At the ML-HSE06 level, cubic Cs2CdGeCl6 (Fm-3m, No. 225) shows an estimated bandgap of 2.48 eV.
At the ML-HSE06 level, Na3Cu3As2Se6 (I-43m) shows an estimated bandgap of 1.42 eV.
At the ML-HSE06 level, rhombohedral ZnSn(BO3)2 (R-3, No. 148) shows an estimated bandgap of 5.25 eV.
According to ML-HSE06, TlAgMgCdSe4 (Pc) has an estimated bandgap of 1.14 eV.
According to ML-HSE06, K3NaGe4F12 (Pc) has an estimated bandgap of 5.38 eV.
According to ML-HSE06, trigonal Rb12SrU4O19 (P3112, No. 151) has an estimated bandgap of 3.88 eV.
At the ML-HSE06 level, triclinic ordered AlInZn1.5Cd1.5N4 (P-1, No. 2) shows an estimated bandgap of 1.07 eV.
At the ML-HSE06 with spin-orbit coupling level, Tl7FeO12 (R-3) shows an estimated bandgap of 0.32 eV.
According to ML-HSE06, LiBe2GaSe4 (I-42m) has an estimated bandgap of 3.36 eV.
According to ML-HSE06, cubic ordered Sr0.5Ca0.5Co2Te4 (F-43m, No. 216) has an estimated bandgap of 0.87 eV.
According to ML-HSE06, cubic Ra2CaReO6 (Fm-3m, No. 225) has an estimated bandgap of 0.91 eV.
According to ML-HSE06, monoclinic NaTaO2F2 (P21/c, No. 14) has an estimated bandgap of 5.64 eV.